Machine-learning estimates, not calculations

Q: What does ML-r²SCAN+rVV10 give for orthorhombic ScGe(001) on tetragonal YSi₂(101)?
A: The work of separation is 1.7 J/m².

Q: What does ML-r²SCAN+rVV10 give for fcc Au(100) on monoclinic TiO(201̄)?
A: The work of separation is 2.7 J/m².

Q: What does ML-r²SCAN+rVV10 give for P-3m1 Ti2O(01-11) on R-3m Al4C3(0001) (remark: this method failed a lab check: work of separation)?
A: The work of separation is 1.8 J/m².

Q: What does ML-r²SCAN+rVV10 give for Fm-3m Ag(110) on I-43d Sc4C3(110) (remark: this method failed a lab check: work of separation)?
A: The work of separation is 1.8 J/m².

Task: estimate the ML-r²SCAN+rVV10 result for cubic Nb₃Ge(110) on bcc Ra(110).
Answer: work of separation 1.8 J/m²

Task: estimate the ML-r²SCAN+rVV10 result for hexagonal Ta₂AlC(0001) on γ′-Cu₃Al(001).
Answer: work of separation 4.4 J/m²

Q: What does ML-r²SCAN+rVV10 give for Pm-3m BaMoO3(110) on Pbam Pb3O4(100) (remark: this method failed a lab check: work of separation)?
A: The work of separation is 2.2 J/m².

Task: estimate the ML-r²SCAN+rVV10 result for orthorhombic Pd₃S(001) on orthorhombic MoO₃(100) (remark: this method failed a lab check: work of separation).
Answer: work of separation 1 J/m²

Task: estimate the ML-r²SCAN+rVV10 result for tetragonal SnO(001) on monoclinic PbTi₃O₇(001).
Answer: work of separation 0.3 J/m²

Q: What does ML-r²SCAN+rVV10 give for Sr(001) on top of Ti₂N(110) (remark: this method has passed no lab check, and failed one on pairs that react)?
A: The work of separation is 1.5 J/m².

Task: estimate the ML-r²SCAN+rVV10 result for R-3c Zr3O(0001) on Im-3m Na(111).
Answer: work of separation 1.3 J/m²

Q: What does ML-r²SCAN+rVV10 give for tetragonal Hf₂Ge(211) on cubic RuAl(110)?
A: The work of separation is 4.1 J/m².

Task: estimate the ML-r²SCAN+rVV10 result for Pnma PtSi(101) on Fm-3m Al(111).
Answer: work of separation 2.6 J/m²

Q: What does ML-r²SCAN+rVV10 give for tetragonal FePt(101) on tetragonal Ta₅Si₃(110)?
A: The work of separation is 4.2 J/m².

Task: estimate the ML-r²SCAN+rVV10 result for tetragonal TiGa₃(112) on scheelite-type CaZnF₄(001) (remark: this method failed a lab check: work of separation).
Answer: work of separation 0.9 J/m²

Q: What does ML-r²SCAN+rVV10 give for cubic BaNbO₃(110) on trigonal Ag₂F(011̄1)?
A: The work of separation is 2 J/m².